# Approximate values from a learned model for known or invented materials (not calculations)

Calculations on cubic LiBeP [No. 216] with ML-r²SCAN and HSE06 yield a refractive index of 2.76.
Calculations on monoclinic antimony(III) oxide fluoride (SbOF) [No. 14] with ML-r²SCAN+D4 yield a magnetic moment of 0.000 μB/atom.